Properties predicted by machine learning for possibly hypothetical materials (not first-principles results).

When Co2Cu5Ni6Pt5 (C2/m, No. 12) is calculated with ML-r2SCAN, the magnetisation is 0.52 T.
When BaMg3 (P4/mmm, No. 123) is calculated with ML-r2SCAN, the cohesive energy is 1.8 eV/atom.
When IrSbSe (P2_13, No. 198) is calculated with ML-r2SCAN, the highest polar longitudinal frequency is 248 cm-1.
We ran ML-r2SCAN+U on Ga5Cr3O12 (P21/m) and found that its net moment is 0.00 μB per atom.
When amorphous As39Ge21S40 is calculated with ML-r2SCAN+rVV10 (remark: a learned potential made the glass), the mean coordination is 3.
We ran ML-r2SCAN on CsMoS2 (P-43m) and found that its elastic constant (C44) is 17 GPa.
When spinel Ni3O4 is calculated with ML-r2SCAN, the Curie Weiss temperature is -329 K.
We ran ML-r2SCAN+rVV10 on Sn(TeCN)F (Pnma) and found that its distance to the next conduction band is 0.0 eV.
When CaTiN2 (Pbca) is calculated with ML-r2SCAN, the widest phonon gap is 17 cm-1.
We ran ML-r2SCAN on Ga2CoCuRu12 (P-4) and found that its daylight through a 10 nm film is 10 %.
When Cs2F8Ni3 (C2/m, No. 12) is calculated with ML-r2SCAN+U and HSE06, the reflectance below the gap is 0.037.
When Er2Al3Fe6Si6 (Fmmm) is calculated with ML-r2SCAN, the elastic constant (C33) is 281 GPa.
When Cu2GaSbSe4 (I-42m) is calculated with ML-r2SCAN, the density is 5.4 g/cm³.
When O6PdSrU (P312, No. 149) (at 300 K) is calculated with ML-r2SCAN, the tunnelling percent of conductivity is 4.
We ran ML-HSE06 + spin-orbit coupling on the junction between InAs and Al0.25Ga0.75Sb on In0.77Ga0.23As(001) and found that its predicted second layer's gap is 0.9 eV.
When O6PtSc2V (P1, No. 1) (at 300 K) is calculated with ML-r2SCAN+U, the isochoric heat capacity is 2.8 MJ/(m³ K).